Properties predicted by machine learning for materials that may not exist:

We ran ML-DFT-r2SCAN on Sr2NiPN [P4/mmm] and found that its reflectance (450 nm) is 37.2 %.